Estimated by a model fitted to DFT

surrogate HSE06 gives Sn on Si's site next to Sr on Si's site in α-quartz SiO2 a binding energy at E_F = mid-gap of 0.04 eV.

estimated HSE06 predicts that the In_Hf-Cr_i pair in monoclinic HfO2 has a binding energy (positive if they attract) (In_Hf(-1) + Cr_i(0) → In_Hf–Cr_i(-1)) of 0.26 eV.

ML-HSE06 gives a single Bi atom replacing C with Ca at a site normally held by Si as its nearest neighbour in 4H-SiC a fixed-charge binding energy (q = +1) of 1.96 eV.

ML-estimated HSE06 gives the Ti-on-In substitution and K at an interstitial site side by side in InGaZnO4 (P2/m) (an ordered alloy) a binding energy evaluated at the conduction band's bottom of -0.23 eV.

ML-estimated HSE06 predicts that the Cu_Ga-F_i complex in β-Ga2O3 has a binding energy (positive if they attract) (Cu_Ga(0) + F_i(-1) → Cu_Ga–F_i(-1)) of 0.66 eV.

ML-estimated HSE06 gives a pair made of iodine on a lattice site and interstitial vanadium in Si-I a binding energy (positive if they attract) (I_Si(+1) + vanadium_i(+1) → I_Si–vanadium_i(+2)) of 0.74 eV.

ML-estimated HSE06 gives Ga in place of one Zr atom next to Te on the O site in baddeleyite (ZrO2) an association energy for Ga_Zr(-1) + Te_O(0) → Ga_Zr–Te_O(-1) of 1.48 eV.

ML-estimated HSE06 predicts that I substituting for O as a nearest neighbour of a single F interstitial in theta-Al2O3 (C2/m) has a binding energy (positive if they attract) (I_O(+1) + F_i(-1) → I_O–F_i(0)) of 1.25 eV.

estimated HSE06 gives an interstitial N atom paired with the Sn-on-Ga substitution at nearest-neighbour distance in wurtzite GaN a pair binding energy for a Fermi level at the conduction band's bottom of 0.68 eV.

estimated HSE06 gives a complex of Si substituting for Ge and Sn at a site normally held by Ge at nearest-neighbour separation in germanium a defect-pair binding energy for Si_Ge(0) + Sn_Ge(0) → Si_Ge–Sn_Ge(0) of 0.01 eV.

ML-predicted HSE06 predicts that one Li atom in an interstitial position immediately neighbouring the Cl_i defect in α-CaF2 has a binding energy of the complex formed via Cl_i(+1) + Li_i(+1) → Cl_i–Li_i(+2) of -0.14 eV.

ML-HSE06 gives a complex of hafnium replacing an aluminum atom and tungsten on the aluminum site in wurtzite AlN a fixed-charge binding energy for Hf_Al(+1) + W_Al(-1) → Hf_Al–W_Al(0) of 1.25 eV.

ML-predicted HSE06 gives O on P's site next to interstitial Na in zinc-blende InP a pair binding energy for a Fermi level at the conduction band's bottom of 0.55 eV.